{"compound": "BaCl6CoO29S12Si6", "space_group": "No. 4", "method": "ML-r2SCAN+U+rVV10", "estimated E_gap [eV]": 1.9}
{"compound": "Ga2HfSc3Ti2(6 0 -1) surface", "space_group": "No. 8", "method": "ML-r2SCAN", "work function Φ [eV]": 3.7}
{"compound": "a-B-Si-P-O (cation ratio B:Si:P = 56:32:12)", "method": "ML-r2SCAN+rVV10", "remark": "a learned potential made the glass", "mass density [g cm⁻³]": 2.1}
{"compound": "Hg7Rb2S8", "space_group": "No. 164", "method": "ML-HSE06", "estimated E_gap [eV]": 1.5}
{"compound": "monolayer InSe on HfN(100)", "method": "ML-r2SCAN+rVV10 with HSE06 band edges", "remark": "this method failed a lab check", "n-type SBH [eV]": 0.4}
{"compound": "CaSi5", "space_group": "No. 12", "method": "ML-r2SCAN", "B0 [GPa]": 75}
{"compound": "PtBi2/AlGaN2(10-10) metal-semiconductor junction", "method": "ML-r2SCAN", "energy per unit interface area [J m⁻²]": 2.1}
{"compound": "Ti6CrMoCN", "space_group": "Cmcm", "method": "ML-r2SCAN", "B0 [GPa]": 167}
{"compound": "Al2Cu3Sr(1 0 3) surface", "space_group": "No. 62", "method": "an ML model of the study of adsorption in HSE06 (starting from r2SCAN's structures)", "HSE06 ΔE_ads(H) [eV]": -0.7}
{"compound": "a-Si0.9C0.1:H (20 at.% H, density 2.312 g/cm³)", "method": "ML-r2SCAN+rVV10", "remark": "a learned potential made the glass", "energy of formation [eV/atom]": 0.2}
{"compound": "a-Al-Ta-Lu-O (cation ratio Al:Ta:Lu = 73:14:13)", "method": "ML-r2SCAN with HSE06's shift", "remark": "a learned potential made the glass; this method failed a lab check", "estimated optical band gap Eg from the Tauc plot [eV]": 5.2}
{"compound": "Be2Se3Te6Zn", "space_group": "No. 9", "method": "ML-r2SCAN", "electronic part of the relative permittivity at the r²SCAN level": 12}
{"compound": "BiGaPd2Ti2", "space_group": "No. 122", "method": "ML-r2SCAN", "heat of formation [eV/atom]": -0.5}
{"compound": "amorphous Ta0.8Si0.2O0.64N0.64 on a GaN substrate", "method": "ML-r2SCAN with hybrid band edges", "remark": "a learned potential made the glass; this method failed a lab check", "conduction band offset (Ta0.8Si0.2O0.64N0.64 minus GaN) [eV]": 0.6}
{"compound": "Ba2O2(10-11) surface", "space_group": "No. 194", "system": "from the bulk band edges", "method": "ML-HSE06", "valence band maximum below the vacuum level [eV]": 3.6}
{"compound": "Ba2O6ThZr", "space_group": "No. 14", "system": "absolute temperature 300 K", "method": "ML-r2SCAN", "isotopically pure κph [W/mK]": 1.8}
{"compound": "RhTe2 contact to single-layer PbI2", "method": "ML-r2SCAN+rVV10", "energy per unit area to separate the interface into unrelaxed slabs [J m⁻²]": 0.2}
{"compound": "I41/amd TiO2(112) on I-42d AgAlSe2(110)", "method": "ML-r2SCAN+rVV10", "remark": "this method failed a lab check", "interface separation energy [J m⁻²]": 0.8}
{"compound": "N2SrZn2(10-11) surface", "space_group": "No. 164", "system": "from the bulk band edges", "method": "ML-r2SCAN", "valence band maximum below the vacuum level [eV]": 3.0}
{"compound": "Au5Pd4Pt", "space_group": "No. 2", "method": "ML-r2SCAN, quasi-harmonic to first order", "direction-averaged linear expansion coefficient αL(300 K) computed with the r2SCAN functional [ppm/K]": 13}
{"compound": "BiSe3Sr(0 0 1) surface", "space_group": "No. 19", "method": "ML-r2SCAN+rVV10", "valence band maximum below the vacuum level [eV]": 5.2}
{"compound": "amorphous Ge44Si27Se29", "method": "ML-r2SCAN", "remark": "a learned potential made the glass", "εs": 16}
{"compound": "CrO4Sr", "space_group": "No. 181", "method": "ML-HSE06", "estimated E_gap [eV]": 4.1}
{"compound": "Sr2Mg3Ta10O30", "space_group": "Pbcn", "method": "ML-r2SCAN+U", "modulus of elasticity in shear [GPa]": 81}
{"compound": "Ca2Ag2SeSF2", "space_group": "P-1", "method": "ML-r2SCAN", "electronic dielectric constant": 5.1}
{"compound": "Ag6Ga5N30Na15P4", "space_group": "No. 31", "method": "ML-r2SCAN", "heat of formation [eV/atom]": -0.3}
{"compound": "Ni3As2S", "space_group": "Immm", "system": "(103) surface", "method": "ML-r2SCAN+rVV10", "work function Φ [eV]": 5.0}
{"compound": "CaMn4Si8(0 0 1) surface", "space_group": "No. 139", "method": "ML-r2SCAN", "surface energy γ [J m⁻²]": 1.4}
{"compound": "interface of SrZrO3 with BaxSr1−xZrO3 (x = 0.5) (substrate: SrHf0.5Ti0.5O3(001))", "method": "an ML model of a dielectric-dependent hybrid with spin–orbit coupling", "remark": "this method failed a lab check", "conduction band lineup (Ba0.5Sr0.5ZrO3 measured from SrZrO3) [eV]": -0.3}
{"compound": "GdPo2Tl", "space_group": "No. 166", "method": "ML-r2SCAN+rVV10", "hole eff. mass [m_e]": 0.21}
{"compound": "CoAl(110) (Pm-3m)/ZnPtF6(01-12) (R-3) interface", "method": "ML-r2SCAN+rVV10 with HSE06 band edges", "remark": "this method failed a lab check", "n-type SBH [eV]": 1.1}
{"compound": "BaS4Sb2(1 0 0) surface", "space_group": "No. 135", "system": "from the bulk band edges", "method": "ML-r2SCAN+U", "valence band maximum below the vacuum level [eV]": 5.7}